# Approximate values from a learned model

Task: estimate the ML-DFT-r2SCAN result for tetragonal CuHfSi (space group I4$_1$md, No. 109).
Answer: volume 15 Å³ per atom

Task: estimate the ML-r²SCANh result for Ni2TeMoW2O12 (space group P212121).
Answer: volume 12 Å³ per atom